Estimates, from a fitted model

For each compound: ML-estimated linear thermal expansion coefficient [10⁻⁶/K]; ML-estimated Debye temperature [K]; ML-estimated volume per atom [Å³ per atom]; ML-estimated thermal conductivity λ [W/(m K)]
CeTeO4 = 9.9 360 14.36 2.6
Ba7AsF5 = 26.2 180 30.3 3.2
Ir0.4Pt0.6 = 7.4 312 14.63 73
AgH = 25.3 233 11.25 3.5
RbGeF6 = 31.5 206 15.21 2.6
Li0.62Mg0.38 = 39.0 342 21.7 66
CoO4Y2 = 10.2 460 12.98 3.8
InSZr2 = 10.4 299 20.4 14
Ho0.99SbS0.01 = 11.1 236 28.9 15
InLi3AsSb = 17.5 297 21.1 2.8
MoC = 4.9 756 10.25 130
PbSn3Al2MgO11 = 6.4 456 11.70 2.3
Cd2SrP2O8 = 10.6 372 13.08 1.5
LuBrSO3 = 15.1 224 18.48 2.3
Co11Ta3O24 = 7.6 497 10.08 5.0
Rh2AlHf = 9.8 327 15.22 33